Estimates, from a fitted model

Each compound, then its ML-estimated band gap [electronvolts]
Cs2K12Ni2Pb3Br24, 2.64
CsYbSe1.4Te0.6, 1.87
Te0.85O0.15, 0.67
Mo0.69W0.31S0.36Se1.64, 1.68
Lu4In2AgAsS8, 1.92
Mn3Ge(SbSe4)2, 1.13
Nb0.8Ta0.2NaTe2O7, 3.56
Bi4Pb7S13, 0.70
Na2Cd(SiSe3)2 (Cc), 2.71
BaSn0.006Te0.594Se0.35S0.05, 2.88
Tl2TeBr5.82Cl0.18, 2.08
OS, 3.51
CsSnI2F, 1.99
Al1.17In0.83Se3, 2.49
Ir0.74Ni0.26O2, 0.61
Gd3Hg9(OH)19Br8, 3.22